# Surrogate-model predictions

Calculations on monoclinic Ag6Ta2O5(AsO4)2 (#15) with ML-r2SCAN yield a vibrational free energy (100 K) of 52.6 meV/atom. Calculations on MnBr2 (C2221) with ML-r²SCAN+U+rVV10 yield a vibrational free energy (100 K) of 14.9 meV/atom. With ML-r2SCAN, we obtain for rhombohedral Cs4CaSe2O9 (#160) a vibrational free energy (100 K) of 48.6 meV/atom. With ML-r2SCAN, we obtain for monoclinic RbZrF5 (#14) a vibrational free energy (100 K) of 44.0 meV/atom. With ML-r2SCAN, we obtain for triclinic Zn2GeO4 (#2) a vibrational free energy (100 K) of 65.2 meV/atom. With ML-r2SCAN, we obtain for trigonal Er2O2(CN2) (#164) a vibrational free energy (100 K) of 83.6 meV/atom. Calculations on monoclinic PdCl2 (#15) with ML-r²SCAN+rVV10 yield a vibrational free energy (100 K) of 30.8 meV/atom. Calculations on cubic ZrMo (#221) with ML-r2SCAN yield a vibrational free energy (100 K) of 20.8 meV/atom. With ML-r²SCAN+U, we obtain for cubic Rb4FeNiF12 (#225) a vibrational free energy (100 K) of 40.7 meV/atom. With ML-r2SCAN, we obtain for rhombohedral Tm2Hf4Ge2Pb4O19 (#166) a vibrational free energy (100 K) of 54.3 meV/atom. With ML-r2SCAN, we obtain for tetragonal Sr3Zr2O7 (#139) a vibrational free energy (100 K) of 49.1 meV/atom. With ML-r²SCAN+U, we obtain for triclinic CoSrP2O7 (#1) a vibrational free energy (100 K) of 86.6 meV/atom.